Estimates for ideal, clean interfaces

## R-3 Te4O9(0001)/R-3m KLaTe2(0001) junction
surrogate r2SCAN+rVV10 results
work of separation: 0.5 J/m^2

## Ce(001)/B-terminated MgB2(0001) (aluminium diboride structure) stack
surrogate r2SCAN+rVV10 results
remark: this method has passed no lab check, and failed one on pairs that react
work of separation: 5.1 J/m^2

## P-3m1 Mg3Sb2(0001)/Fm-3m Rb2O(111) junction
surrogate r2SCAN+rVV10 results
work of separation: 1.2 J/m^2

## I4/mmm KrF2(101) on P3221 SiO2(10-10)
surrogate r2SCAN+rVV10 results
work of separation: 1.8 J/m^2

## Fd-3m ZrMo2(100)/Pnnm CuSe2(101) junction
surrogate r2SCAN+rVV10 results
work of separation: 4.3 J/m^2

## Pm-3m YB6(110) on I4/m Ba2CaWO6(112)
surrogate r2SCAN+rVV10 results
remark: this method failed a lab check: work of separation
work of separation: 2.1 J/m^2

## Pm-3m Cu3Au(110)/P21/m ZrSe3(001) junction
surrogate r2SCAN+rVV10 results
remark: this method failed a lab check: work of separation
work of separation: 1.4 J/m^2

## P42/mnm MgF2(100)/F-43m AlP(110) junction
surrogate r2SCAN+rVV10 results
work of separation: 1 J/m^2

## P63/mmc Ti(0001)/P21/c Pt5Se4(001) junction
surrogate r2SCAN+rVV10 results
work of separation: 3.5 J/m^2

## Im-3m Na(100)/Fd-3m ZnRh2O4(100) junction
surrogate r2SCAN+rVV10 results
remark: this method failed a lab check: work of separation
work of separation: 2.8 J/m^2

## NiAl(110)/LaInO3(001) (orthorhombic perovskite structure) stack
surrogate r2SCAN+rVV10 results
remark: this method failed a lab check: a work of adhesion's change between two substrates
work of separation: 2 J/m^2

## I4/mcm Mo5Ge3(110)/Im-3m Ta(110) junction
surrogate r2SCAN+rVV10 results
work of separation: 4.4 J/m^2

## I-42d ZnSnP2(100)/Ia-3 Pr2O3(100) junction
surrogate r2SCAN+rVV10 results
work of separation: 1.2 J/m^2

## P63/mmc V2AlC(0001)/Pm-3m ScAl3(100) junction
surrogate r2SCAN+rVV10 results
work of separation: 4.3 J/m^2

## P213 ZrOS(110)/F-43m BeS(110) junction
surrogate r2SCAN+rVV10 results
work of separation: 0.9 J/m^2

## Fm-3m Pt(110)/F-43m BeTe(111)B junction
surrogate r2SCAN+rVV10 results
remark: this method failed a lab check: work of separation
work of separation: 2.5 J/m^2

## Ir(001)/TaN(10−10) (tungsten carbide structure) stack
surrogate r2SCAN+rVV10 results
remark: this method has passed no lab check, and failed one on pairs that react
work of separation: 3.2 J/m^2

## I4/mcm W5Si3(100) on Im-3m Li(100)
surrogate r2SCAN+rVV10 results
work of separation: 2.2 J/m^2

## R-3m HgIn(10-14)/I4/mcm Cr5B3(112) junction
surrogate r2SCAN+rVV10 results
work of separation: 2.7 J/m^2

## P63/mmc Lu(0001)/Pnma LaYO3(100) junction
surrogate r2SCAN+rVV10 results
remark: this method failed a lab check: work of separation
work of separation: 2.2 J/m^2

## Fm-3m HoS(100)/C2/m As2Te3(001) junction
surrogate r2SCAN+rVV10 results
remark: this method failed a lab check: work of separation
work of separation: 0.9 J/m^2

## Pnma PtSi(100)/Pnnm FeSe2(010) junction
surrogate r2SCAN+rVV10 results
remark: this method failed a lab check: work of separation
work of separation: 1.5 J/m^2

## P42/mnm IrO2(110)/I4/mmm Na4OI2(001) junction
surrogate r2SCAN+rVV10 results
remark: this method failed a lab check: work of separation
work of separation: 0.8 J/m^2

## P-6m2 LiPd(0001)/P-6m2 NbN(10-10) junction
surrogate r2SCAN+rVV10 results
work of separation: 2.6 J/m^2

## Cmcm CaAg(111)/P63/mmc AgAlO2(10-10) junction
surrogate r2SCAN+rVV10 results
remark: this method failed a lab check: work of separation
work of separation: 1.7 J/m^2

## P63/m Ti3Se4(10-10) on Pnma ScAlO3(100)
surrogate r2SCAN+rVV10 results
remark: this method failed a lab check: work of separation
work of separation: 1.5 J/m^2

## Pm-3m NiAl(110)/I-42d CuGaS2(101) junction
surrogate r2SCAN+rVV10 results
remark: this method failed a lab check: work of separation
work of separation: 1.3 J/m^2

## P63/mmc Ti(0001)/Im-3m Cs(100) junction
surrogate r2SCAN+rVV10 results
work of separation: 0.9 J/m^2

## P-3m1 NiTe2(0001)/Im-3m Ta(100) junction
surrogate r2SCAN+rVV10 results
work of separation: 2.9 J/m^2

## Pm-3m Ba3SnO(100)/Pm-3m ZrRu(111) junction
surrogate r2SCAN+rVV10 results
work of separation: 2.4 J/m^2

## C2/m Ni3Sn4(100)/Pm-3m TbMg(100) junction
surrogate r2SCAN+rVV10 results
work of separation: 3.2 J/m^2

## I-42d AgGaTe2(110)/Fm-3m PbSe(110) junction
surrogate r2SCAN+rVV10 results
work of separation: 0.7 J/m^2